Estimates, from a fitted model

compound | ML-estimated bandgap [eV]
KSbMo2O8: 3.1
Sr3SbP: 1.3
C0.25Se0.75: 1.9
CaIr0.88Pt0.12O3: 0.24
As4GaSbS9: 2.0
CaZnSe2: 2.8
La4Ge3S5.4Se0.6O6: 3.2
PrOInS1.94Se0.06: 2.2
RbSrSbS4: 2.6
CdGeAs0.12P1.88: 1.6
SrSi0.04Ge0.96O3: 3.7
Cs2Zn(SnSe3)2: 2.0
Cl6SiO4(SeO4): 3.3
Eu1.9Nd0.1MnSi2O7 (space group P-42_1m, tetragonal): 2.9
KAg3TiSe4: 1.6
Na6CdSe4: 2.5
Cd4KTe12Ga5: 1.6
Cs5V3S15.8Te0.2O3: 1.7
Ba3ScSbSe2O11: 4.3
CrFe(SbO3)2: 1.7
GdZn3P3: 0.71
InO2: 3.1
Ta2Ag8Te8Se: 1.3
Hf2Cs3P5O18: 6.6